# Properties predicted by machine learning for materials that may not exist

ML-r2SCAN+rVV10 with HSE06 band edges gives I4/mmm Y2BiO2(101) on R-3m Sr2NBr(0001) (remark: this method failed a lab check) an electron barrier of 0.82 eV. ML-r2SCAN+rVV10 with HSE06 band edges gives TaN(10-10) [P-62m] on a cubic KZnF3(110) substrate (remark: this method failed a lab check) an electron barrier of 1.44 eV.